Estimated by a model fitted to DFT

Within estimated r²SCAN+rVV10, Pnma TiB(101) on P63/mmc Os(10-10) is found to have an interfacial work of separation of 5.3 J m-2.

the Ru(10-10) [P6<sub>3</sub>/mmc]/BaAg<sub>2</sub>(121) [Imma] interface was studied in estimated r²SCAN+rVV10, where its interfacial work of separation equals 2.5 J m-2.

Within estimated r²SCAN+rVV10, the MoC(10-10) [P-6m2]/Ti<sub>2</sub>C(110) [Fd-3m] interface is found to have an interfacial work of separation of 4.4 J m-2.

Within estimated r²SCAN+rVV10, the Ti<sub>3</sub>AlN(111) [Pm-3m]/MgNb<sub>2</sub>O<sub>6</sub>(100) [Pbcn] interface (remark: this method failed a lab check: work of separation) is found to have an interfacial work of separation of 1.6 J m-2.

Within estimated r²SCAN+rVV10, the Li(100) [Im-3m]/HfO<sub>2</sub>(10-1) [P2<sub>1</sub>/c] interface (remark: this method failed a lab check: work of separation) is found to have an interfacial work of separation of 1.6 J m-2.

the Ti<sub>2</sub>O(10-10) [P-3m1]/VNi<sub>3</sub>(001) [I4/mmm] interface was studied in estimated r²SCAN+rVV10, where its interfacial work of separation equals 5.3 J m-2.

Within estimated r²SCAN+rVV10, the Ti<sub>3</sub>AlC(100) [Pm-3m]/BiInO<sub>3</sub>(110) [Pna2<sub>1</sub>] interface (remark: this method failed a lab check: work of separation) is found to have an interfacial work of separation of 2.6 J m-2.

Within estimated r²SCAN+rVV10, P6/mmm TiB2(0001) on Pa-3 PdSb2(111) is found to have an interfacial work of separation of 3.5 J m-2.

the ZrH<sub>2</sub>(101) [I4/mmm]/MgAl<sub>2</sub>O<sub>4</sub>(100) [Fd-3m] interface was studied in estimated r²SCAN+rVV10 (remark: this method failed a lab check: work of separation), where its interfacial work of separation equals 1.6 J m-2.

Within estimated r²SCAN+rVV10, the Li(100) [Im-3m]/Al<sub>2</sub>O<sub>3</sub>(0001) [R-3c] interface (remark: this method failed a lab check: work of separation) is found to have an interfacial work of separation of 2.2 J m-2.

Within estimated r²SCAN+rVV10, the TiSi<sub>2</sub>(021) [Cmcm]/Cu<sub>3</sub>VS<sub>4</sub>(110) [P-43m] interface (remark: this method failed a lab check: work of separation) is found to have an interfacial work of separation of 1.2 J m-2.

the AlGa<sub>3</sub>N<sub>4</sub>(010) [Cm] [wurtzite (11-20)]/TiO<sub>2</sub>(112) [I4<sub>1</sub>/amd] interface was studied in estimated r²SCAN+rVV10, where its interfacial work of separation equals 2.1 J m-2.

the ZrAl<sub>3</sub>(001) [I4/mmm]/ScB<sub>2</sub>(11-20) [P6/mmm] interface was studied in estimated r²SCAN+rVV10, where its interfacial work of separation equals 3.1 J m-2.

Within estimated r²SCAN+rVV10, the V<sub>3</sub>Ge(100) [Pm-3n]/ZnSb<sub>2</sub>O<sub>6</sub>(100) [P4<sub>2</sub>/mnm] interface (remark: this method failed a lab check: work of separation) is found to have an interfacial work of separation of 4.4 J m-2.

Within estimated r²SCAN+rVV10, the Hf(0001) [P6<sub>3</sub>/mmc]/YRh<sub>2</sub>(111) [Fd-3m] interface is found to have an interfacial work of separation of 3.7 J m-2.

the ThNi<sub>2</sub>(10-10) [P6/mmm]/GaP(110) [F-43m] interface was studied in estimated r²SCAN+rVV10 (remark: this method failed a lab check: work of separation), where its interfacial work of separation equals 2.9 J m-2.

Within estimated r²SCAN+rVV10, Pm-3m LaMg(100) on Pm-3n Mo3Si(100) is found to have an interfacial work of separation of 2.9 J m-2.

R3m KBrO3(11-20) on I-42m Cu2HgGeS4(110) was studied in estimated r²SCAN+rVV10, where its interfacial work of separation equals 0.5 J m-2.

MnPt(110) [P4/mmm]/Rb2PtCl6(111) [Fm-3m] was studied in estimated r²SCAN+rVV10 (remark: this method failed a lab check: work of separation), where its interfacial work of separation equals 1 J m-2.

Pm-3m HoRh(111) on Pm-3m YPt3(100) was studied in estimated r²SCAN+rVV10, where its interfacial work of separation equals 4 J m-2.

the Pt(111) [Fm-3m]/C(100) [Fd-3m] interface was studied in estimated r²SCAN+rVV10 (remark: this method failed a lab check: work of separation), where its interfacial work of separation equals 4.4 J m-2.

Within estimated r²SCAN+rVV10, NiAl(110) in contact with OsB<sub>2</sub>(110) (remark: this method has passed no lab check, and failed one on pairs that react) is found to have an interfacial work of separation of 3.5 J m-2.

the CaF<sub>2</sub>(111) [Fm-3m]/CaMoO<sub>4</sub>(112) [I4<sub>1</sub>/a] interface was studied in estimated r²SCAN+rVV10, where its interfacial work of separation equals 0.7 J m-2.

the TmMg(100) [Pm-3m]/RbI(100) [Fm-3m] interface was studied in estimated r²SCAN+rVV10 (remark: this method failed a lab check: work of separation), where its interfacial work of separation equals 0.4 J m-2.

the TiC(100) [Fm-3m]/Ca<sub>3</sub>SnO(100) [Pm-3m] interface was studied in estimated r²SCAN+rVV10 (remark: this method failed a lab check: work of separation), where its interfacial work of separation equals 1 J m-2.

Within estimated r²SCAN+rVV10, the FeAl<sub>3</sub>Si<sub>2</sub>(100) [Pbcn]/La<sub>2</sub>O<sub>2</sub>Te(103) [I4/mmm] interface (remark: this method failed a lab check: work of separation) is found to have an interfacial work of separation of 1.1 J m-2.

Within estimated r²SCAN+rVV10, P4/nmm PrOI(001) on Fm-3m NaCl(100) is found to have an interfacial work of separation of 0.2 J m-2.

Pnma LaRhO3(110) on R-3 MgPdF6(01-12) was studied in estimated r²SCAN+rVV10, where its interfacial work of separation equals 2.6 J m-2.

Within estimated r²SCAN+rVV10, the Ni<sub>2</sub>Ge(101) [Pnma]/NbN(10-11) [P-6m2] interface is found to have an interfacial work of separation of 3.5 J m-2.

Within estimated r²SCAN+rVV10, the YRh<sub>2</sub>(111) [Fd-3m]/ScB<sub>2</sub>(0001) [P6/mmm] interface is found to have an interfacial work of separation of 5.7 J m-2.

Within estimated r²SCAN+rVV10, the PtSe<sub>2</sub>(0001) [P-3m1]/Ca<sub>3</sub>GeO(110) [Imma] interface (remark: this method failed a lab check: work of separation) is found to have an interfacial work of separation of 1.1 J m-2.

Within estimated r²SCAN+rVV10, the Ge(100) [Fd-3m]/ScN(100) [Fm-3m] interface is found to have an interfacial work of separation of 1 J m-2.